These calculated values have been blurred a little, so none is exact.

Approximate r²SCAN puts the migration barrier (in all three dimensions) for Zr_i diffusion in lithium tantalate (R3c, rhombohedral, 4+ charge state) (remark: The r2SCAN search in the smaller supercell gave a path whose top lies 0.2 eV above this path's highest saddle in that same cell; In r2SCAN the search met a form with two or more host atoms on other elements' sites, 1.7 eV under the path's top) at 4.43 eV.
Approximate r²SCAN predicts the vacancy formation energy for the Al–vacancy pair moving on the Rh sublattice in rhodium (Fm-3m, fcc) to be 1.56 eV.
The electron barrier for the Au5Sn/c-BN(110) contact (remark: this method failed its lab check), according to approximate r2SCAN with HSE06 band edges, is 2.45 eV.
For Si_Ge–V_Ge in diamond-cubic germanium, the binding energy (positive if they attract) (between neutral defects) at the approximate HSE06 level of theory is about -0.7 eV.
In this work, the segregation energy from the bulk for C_Si in the film at the a-Ti0.33Si0.67/Si interface (sample 1, site 12, neighbors: 4 Ti, 4 Si) at the approximate HSE06+SOC level is about -0.03 eV.
At the approximate r²SCAN level, the metastable transition level above valence band (+4/+3) for C_N–Mg_Ga in α-gallium nitride is 0.08 eV.
For Mg_Ge or Mg_Si at the Si0.5Ge0.5/Si(111) interface (0.65×10¹⁴ cm⁻²) (remark: the alloy is an ordered stand-in), we find the approximate r²SCAN segregation energy (from the interior of Si0.5Ge0.5) to be 0.1 eV.
We report the approximate HSE06 transition level below conduction band (+1/0) for Be on Si's site next to Mg on Si's site in 4H-SiC (P63mc) (remark: at or just beyond a band edge in HSE06) as about 2.8 eV.
With the approximate HSE06 functional, the segregation energy (from the interior of Si) for interstitial H at the Si/Si0.75Ge0.25(001) interface (1.66×10¹⁴ cm⁻²) (remark: the alloy is an ordered stand-in) works out to about 0.0 eV.
The segregation energy at the deepest site that approximate r²SCAN assigns to Cu alloyed with Pt (T = 500 K) is -0.30 eV.
For reference, the approximate r²SCAN segregation energy (from the interior of GaN) for Zn replacing Ga or In at the interface of In0.25Ga0.75N grown on GaN(0001) (2.85×10¹⁴ cm⁻²) is -0.1 eV.
The approximate PBE0 prediction for the transition level above valence band (+1/0) of Ca_Al–Ca_Al in 2H-aluminum nitride is about 1.06 eV.
Based on approximate HSE06+SOC, the hole barrier from the first layer into the second for the interface of MgxZn1−xO (x = 0.3125) with MgxZn1−xO (x = 0.0625), coherently strained to (0001)-oriented ZnO (remark: this method failed a lab check: barrier for holes) is estimated at about -0.3 eV.
For the energy relative to the main interface site (in place of In, in the first atomic layer of InP) of Sc replacing Al or In at the interface of In0.5Al0.5As grown on InP(001) (1.43×10¹⁴ cm⁻²), approximate r²SCAN yields 0.08 eV.
For C_Si–Cr_i in c-silicon, the binding energy (positive if they attract) (C_Si(0) + Cr_i(0) → C_Si–Cr_i(0)) at the approximate HSE06 level of theory is 0.30 eV.
For Lu_Hf–Sc_Hf in monoclinic hafnium oxide (remark: the host may rearrange around Lu_Hf–Sc_Hf(+1)), the approximate HSE06 transition level below conduction band (+1/0) is about 5.15 eV.
We report the approximate PBE0 transition level above valence band (0/-1) for P on Ge's site next to a vacancy of O in α-quartz GeO2 (P3121) (remark: P_Ge–v_O(0) is lower with its parts further apart) as 5.5 eV.
For a system consisting of the hexagonal AlN(0001)A/cubic ZrO2(111) heterointerface, the approximate r2SCAN+rVV10 with HSE06 band edges valence offset (film less substrate) is about 0.5 eV.
